# Neural-network predictions for materials that may not exist (not calculations)

[ML-r2SCAN+rVV10 with HSE06 band edges] monolayer BiOCl on PdBi2 (remark: this method failed a lab check): electron barrier = -0.34 eV
[ML-r2SCAN+rVV10 with HSE06 band edges] monolayer antimonene on Ag(110) (remark: this method failed a lab check): electron barrier = 0.60 eV
[ML-r2SCAN+rVV10 with HSE06 band edges] monolayer phosphorene on Cu3Au(111) (remark: this method failed a lab check): electron barrier = 0.45 eV
[ML-r2SCAN+rVV10 with HSE06 band edges] monolayer GaS on Fe(110) (remark: this method failed a lab check): electron barrier = 0.74 eV
[ML-r2SCAN+rVV10 with HSE06 band edges] 1L WSSe (S side down)/VN(100) (remark: this method failed a lab check): electron barrier = 0.24 eV
[ML-r2SCAN+rVV10 with HSE06 band edges] 1L GaSe/VN(100) (remark: this method failed a lab check): electron barrier = 0.54 eV
[ML-r2SCAN+rVV10 with HSE06 band edges] monolayer MoTe2 on Al(111) (remark: this method failed a lab check): electron barrier = 0.45 eV
[ML-r2SCAN+rVV10 with HSE06 band edges] 1L Bi2Te3/Au(100) (remark: this method failed a lab check): electron barrier = -0.60 eV
[ML-r2SCAN+rVV10 with HSE06 band edges] 1L BiOCl/Mg(10-10) (remark: this method failed a lab check): electron barrier = -0.52 eV
[ML-r2SCAN+rVV10 with HSE06 band edges] 1L WSi2N4/RuO2(110) (remark: this method failed a lab check): electron barrier = 2.06 eV
[ML-r2SCAN+rVV10 with HSE06 band edges] 1L BiOBr/RhTe2 (remark: this method failed a lab check): electron barrier = 0.23 eV
[ML-r2SCAN+rVV10 with HSE06 band edges] 1L SnO/V(100) (remark: this method failed a lab check): electron barrier = 2.01 eV
[ML-r2SCAN+rVV10 with HSE06 band edges] 1L SnSe/Rh(111) (remark: this method failed a lab check): electron barrier = 0.58 eV
[ML-r2SCAN+rVV10 with HSE06 band edges] monolayer SnS on Bi(0001) (remark: this method failed a lab check): electron barrier = 1.00 eV
[ML-r2SCAN+rVV10 with HSE06 band edges] monolayer MoSi2N4 on Sn(100) (remark: this method failed a lab check): electron barrier = 0.44 eV
[ML-r2SCAN+rVV10 with HSE06 band edges] 1L phosphorene/CoSi2(110) (remark: this method failed a lab check): electron barrier = 0.58 eV